These calculated values have been blurred a little, so none is exact

compound	space group	system	theory	3D migration energy barrier E$_m$ [eV]
corundum Al$_2$O$_3$	R$\bar{3}$c	sulfur diffusing interstitially, -2 charge state	approximate HSE06	2.89